Machine-learning estimates, not calculations

A nearest-neighbor C_i–Zr_Zn pair in wurtzite zinc(II) oxide was studied in estimated hybrid DFT (HSE06) (remark: shallow levels aren't counted), where its (+2/+3) defect level above the top of the valence band equals 0.53 eV.
Within ML-estimated hybrid DFT (HSE06), Ba on Hf's site next to interstitial Hf in monoclinic HfO2 [P21/c] (remark: shallow levels aren't counted) is found to have a (-2/-1) defect level above the top of the valence band of 5.24 eV.
Within ML-hybrid DFT (HSE06), a nearest-neighbor Li_i–Va_O pair in α-aluminium oxide (remark: shallow levels aren't counted) is found to have a (+1/+3) defect level above the top of the valence band of 3.01 eV.
A nearest-neighbor Va_Ga–Mg_Ga pair in hexagonal gallium(III) nitride was studied in ML-predicted hybrid DFT (HSE06) (remark: shallow levels aren't counted), where its (-2/-1) defect level above the top of the valence band equals 1.76 eV.
Within ML-predicted hybrid DFT (HSE06), a nearest-neighbor Mg_Zr–As_Zr pair in monoclinic zirconium oxide [P21/c] (remark: shallow levels aren't counted) is found to have a (-3/-1) defect level above the top of the valence band of 3.51 eV.
Within ML-predicted hybrid DFT (HSE06), In on Al's site next to interstitial N in wurtzite AlN [P63mc] (remark: shallow levels aren't counted) is found to have a (+1/+2) defect level above the top of the valence band of 0.65 eV.
A nearest-neighbor Mg_Zr–Al_Hf pair in HfZrO4 (HZO) [Pc] (an ordered alloy) was studied in estimated hybrid DFT (HSE06) (remark: shallow levels aren't counted), where its (-1/0) defect level above the top of the valence band equals 1.28 eV.
Within ML-predicted hybrid DFT (HSE06), a nearest-neighbor N_i–Fe_Ga pair in β-gallia [C2/m] (remark: shallow levels aren't counted) is found to have a (0/+1) defect level above the top of the valence band of 2.18 eV.
Within estimated hybrid DFT (HSE06), C on Si's site next to Se on O's site in α-quartz SiO2 [P3221] (remark: shallow levels aren't counted) is found to have a (+1/+2) defect level above the top of the valence band of 1.31 eV.
Within ML-predicted hybrid DFT (HSE06), Ga on Si's site next to N on O's site in Si2N2O [Cmc21] (remark: shallow levels aren't counted) is found to have a (0/+1) defect level above the top of the valence band of 0.64 eV.
Cl on C's site next to Sb on C's site in 3C-SiC [F-43m] was studied in ML-predicted hybrid DFT (HSE06) (remark: shallow levels aren't counted), where its (+2/+3) defect level above the top of the valence band equals 1.25 eV.
A complex of an interstitial vanadium atom and a substitutional Si dopant in cubic diamond (carbon) was studied in ML-estimated hybrid DFT (HSE06) (remark: shallow levels aren't counted), where its (-1/0) defect level above the top of the valence band equals 4.37 eV.
Within ML-hybrid DFT (HSE06), C on O's site next to Zn on Sn's site in rutile SnO2 [P42/mnm] (remark: shallow levels aren't counted) is found to have a (+2/+4) defect level above the top of the valence band of 1.4 eV.
Be on Ge's site next to a vacancy of Ge in rutile GeO2 [P42/mnm] was studied in ML-predicted hybrid DFT (HSE06) (remark: shallow levels aren't counted), where its (-5/-4) defect level above the top of the valence band equals 2.73 eV.
Within ML-predicted hybrid DFT (HSE06), a nearest-neighbor P_O–Cd_Mg pair in rock-salt magnesia (remark: shallow levels aren't counted) is found to have a (+4/+5) defect level above the top of the valence band of 0.46 eV.
As on O's site next to Zn on Cu's site in Cu2O [Pn-3m] was studied in estimated hybrid DFT (HSE06) (remark: shallow levels aren't counted), where its (0/+1) defect level above the top of the valence band equals 0.24 eV.
A nearest-neighbor Zr_Si–C_Si pair in beta-silicon nitride was studied in ML-predicted hybrid DFT (HSE06) (remark: shallow levels aren't counted), where its (-3/-2) defect level above the top of the valence band equals 4.93 eV.
Within ML-estimated hybrid DFT (HSE06), a nearest-neighbor F_i–Sr_Mo pair in 2H-molybdenum(IV) sulfide [P63/mmc] (remark: shallow levels aren't counted) is found to have a (-1/0) defect level above the top of the valence band of 0.16 eV.
Within ML-estimated hybrid DFT (HSE06), a nearest-neighbor Be_i–Va_In pair in InGaZnO4 (IGZO) [P2/m] (an ordered alloy) (remark: shallow levels aren't counted) is found to have a (0/+2) defect level above the top of the valence band of 0.38 eV.
Sb on Hf's site next to Si on Hf's site in HfSiO4 [I41/amd] was studied in estimated hybrid DFT (HSE06) (remark: shallow levels aren't counted), where its (+1/+2) defect level above the top of the valence band equals 0.25 eV.
A nearest-neighbor Cu_i–Ge_In pair in bixbyite indium sesquioxide was studied in ML-estimated hybrid DFT (HSE06) (remark: shallow levels aren't counted), where its (+2/+3) defect level above the top of the valence band equals 1.11 eV.
A nearest-neighbor F_i–C_i pair in α-germanium was studied in ML-estimated hybrid DFT (HSE06) (remark: shallow levels aren't counted), where its (-1/0) defect level above the top of the valence band equals 0.47 eV.
Ge on La's site next to Li on La's site in rhombohedral LaAlO3 [R-3c] was studied in surrogate hybrid DFT (HSE06) (remark: shallow levels aren't counted), where its (-3/-1) defect level above the top of the valence band equals 3.75 eV.
A nearest-neighbor P_Y–Ge_Y pair in cubic yttrium(III) oxide was studied in ML-estimated hybrid DFT (HSE06) (remark: shallow levels aren't counted), where its (-5/-4) defect level above the top of the valence band equals 5.64 eV.
A nearest-neighbor Si_Zr–Ag_Zr pair in zircon-type ZrSiO4 was studied in ML-estimated hybrid DFT (HSE06) (remark: shallow levels aren't counted), where its (0/+1) defect level above the top of the valence band equals 0.49 eV.